{"compound": "Li2AgAsS4", "space_group": "#121", "system": "300 K", "method": "ML-r²SCAN", "lattice contribution to thermal conductivity in the isotopically pure limit [W/(m K)]": 1.50}
{"compound": "La2ThSiSeO5", "space_group": "P-4m2", "system": "at 300 K", "method": "ML-r²SCAN", "lattice contribution to thermal conductivity in the isotopically pure limit [W/(m K)]": 4.4}
{"compound": "Cr2WO6", "space_group": "#136", "system": "300 K", "method": "ML-r2SCAN+U", "lattice contribution to thermal conductivity in the isotopically pure limit [W/(m K)]": 26.1}
{"compound": "Bi2MoO6", "space_group": "P1", "system": "temperature: 300", "method": "ML-r²SCAN", "average LTC at 300 K excluding isotope scattering, from r2SCAN Boltzmann transport calculations [W/(m K)]": 1.38}